Estimated by a model fitted to DFT

film of Ta₂C (011̄1) on MgF₂ (101) by surrogate r²SCAN+rVV10 (remark: this method failed a lab check: work of separation) → work of separation 1.05 J/m²
film of BPO₄ (100) on SrAu₂O₄ (112) by surrogate r²SCAN+rVV10 → work of separation 1.62 J/m²
La (001) in contact with BaO (001) by surrogate r²SCAN+rVV10 (remark: this method failed a lab check: a work of adhesion's change between two substrates) → work of separation 0.99 J/m²
film of CuAl (001) on Re (101̄0) by surrogate r²SCAN+rVV10 → work of separation 4.16 J/m²